Machine-learning estimates, not calculations

Within surrogate HSE, the complex formed by tellurium substituting for oxygen and cadmium substituting for zirconium in baddeleyite (zirconium(IV) oxide) (remark: shallow levels aren't counted) is found to have a (4+/2+) thermodynamic transition level below the conduction band edge of 4.03 eV.
Within ML-predicted HSE, F on O's site next to S on O's site in rutile TiO2 in P42/mnm is found to have an association energy for Fermi level at the host's own trapped hole's level (positive = bound) of -0.84 eV.
Within ML-estimated HSE, the complex formed by bromine substituting for oxygen and boron substituting for tin in rutile tin(IV) oxide in P4$_{2}$/mnm is found to have an association energy for $\mathrm{B_{Sn}}^{×}$ + $\mathrm{Br_{O}}^{•}$ -> ($\mathrm{B_{Sn}}$-$\mathrm{Br_{O}}$)$^{•}$ (positive = bound) of 1.74 eV.
Within ML-predicted HSE, the complex formed by manganese substituting for gallium and manganese substituting for gallium in gallium mononitride is found to have an association energy for neutral pair from neutral constituents (positive = bound) of 0.56 eV.
Within ML-estimated HSE, C on O's site next to interstitial Fe in monoclinic HfO2 in P21/c is found to have an association energy for Fermi level at the host's own trapped hole's level (positive = bound) of -4.3 eV.
The complex formed by an interstitial lithium atom and carbon substituting for oxygen in theta-aluminum(III) oxide was studied in ML-estimated HSE (remark: shallow levels aren't counted), where its (3+/1+) thermodynamic transition level above the valence band edge equals 1.71 eV.
Within ML-predicted HSE, the complex formed by molybdenum substituting for boron and indium substituting for boron in h-boron nitride in P6$_{3}$/mmc (remark: shallow levels aren't counted) is found to have a (2+/1+) thermodynamic transition level below the conduction band edge of 4.39 eV.
Within surrogate HSE, the complex formed by copper substituting for gallium and carbon substituting for oxygen in monoclinic gallium sesquioxide is found to have an association energy for $\mathrm{C_{O}}^{••••}$ + $\mathrm{Cu_{Ga}}^{•}$ -> ($\mathrm{C_{O}}$-$\mathrm{Cu_{Ga}}$)$^{•••••}$ (positive = bound) of 4.09 eV.
The complex formed by an interstitial carbon atom and carbon substituting for silicon in zinc-blende SiGe in F$\bar{4}$3m (an ordered alloy) was studied in estimated HSE (remark: shallow levels aren't counted), where its (0/1−) thermodynamic transition level below the conduction band edge equals 0.19 eV.
Within estimated HSE, the complex formed by an interstitial vanadium atom and an interstitial sodium atom in elemental silicon is found to have an association energy for $\mathrm{Na_{i}}^{•}$ + $\mathrm{vanadium_{i}}^{×}$ + e⁻ -> ($\mathrm{Na_{i}}$-$\mathrm{vanadium_{i}}$)$^{×}$ (positive = bound) of 0.57 eV.
Within ML-estimated HSE, the complex formed by phosphorus substituting for sulfur and iodine substituting for sulfur in tungstenite (tungsten(IV) sulfide) in P6$_{3}$/mmc is found to have an association energy for neutral pair from neutral constituents (positive = bound) of 1.81 eV.
Silicon-vacancy-assisted migration of silicon-site bismuth in carborundum in P6$_{3}$mc (4H, q = +2) was studied in ML-predicted HSE, where its migration barrier equals 6.9 eV.
Within surrogate HSE, the complex formed by an interstitial hydrogen atom and barium substituting for indium in bixbyite diindium trioxide is found to have an association energy for $\mathrm{Ba_{In}}^{×}$ + $\mathrm{H_{i}}^{•}$ -> ($\mathrm{Ba_{In}}$-$\mathrm{H_{i}}$)$^{•}$ (positive = bound) of 0.5 eV.
Within ML-predicted HSE, the complex formed by a molybdenum vacancy defect and niobium substituting for molybdenum in 2H-moly disulfide in P6$_{3}$/mmc is found to have an association energy for E$_{F}$ at midgap (positive = bound) of -0.25 eV.
Within ML-predicted HSE, the complex formed by sodium substituting for strontium and gallium substituting for strontium in tetragonal strontium titanium trioxide (remark: shallow levels aren't counted) is found to have a (0/2−) thermodynamic transition level above the valence band edge of 3.22 eV.
Nb on La's site next to interstitial H in hexagonal La2O3 in P-3m1 was studied in ML-predicted HSE (remark: shallow levels aren't counted), where its (0/1−) thermodynamic transition level above the valence band edge equals 4.23 eV.
Within ML-predicted HSE, C on As's site next to In on Ga's site in zinc-blende GaAs in F-43m is found to have an association energy for neutral pair from neutral constituents (positive = bound) of 0.07 eV.
The complex formed by magnesium substituting for tungsten and indium substituting for tungsten in 2H-tungsten(IV) selenide in P6$_{3}$/mmc was studied in estimated HSE (remark: shallow levels aren't counted), where its (2−/3−) thermodynamic transition level above the valence band edge equals 1.16 eV.
Within estimated HSE, Na on Si's site next to Sc on Si's site in α-quartz SiO2 in P3221 (remark: shallow levels aren't counted) is found to have a (3−/4−) thermodynamic transition level above the valence band edge of 5.01 eV.
The complex formed by an interstitial manganese atom and indium substituting for zirconium in hafnium zirconate in Pc (an ordered alloy) was studied in estimated HSE, where its association energy for $\mathrm{In_{Zr}}$′ + $\mathrm{Mn_{i}}^{•••••}$ -> ($\mathrm{In_{Zr}}$-$\mathrm{Mn_{i}}$)$^{••••}$ (positive = bound) equals 1.32 eV.
The complex formed by an interstitial copper atom and lanthanum substituting for scandium in cubic scandium sesquioxide was studied in ML-estimated HSE (remark: shallow levels aren't counted), where its (1+/1−) thermodynamic transition level above the valence band edge equals 4.9 eV.
The complex formed by zirconium substituting for magnesium and scandium substituting for magnesium in magnesium monoxide was studied in surrogate HSE, where its association energy for $\mathrm{Sc_{Mg}}^{×}$ + $\mathrm{Zr_{Mg}}^{×}$ -> ($\mathrm{Sc_{Mg}}$-$\mathrm{Zr_{Mg}}$)$^{×}$ (positive = bound) equals 0.58 eV.
The complex formed by a native nitrogen interstitial and an interstitial iron atom in aluminium nitride was studied in estimated HSE, where its association energy for $\mathrm{Fe_{i}}^{•}$ + $\mathrm{N_{i}}^{×}$ -> ($\mathrm{Fe_{i}}$-$\mathrm{N_{i}}$)$^{•}$ (positive = bound) equals 1.49 eV.
Within estimated HSE, Fe migration by the interstitial mechanism in C in Fd-3m (diamond-cubic, charge 0) is found to have a migration barrier of 1.39 eV.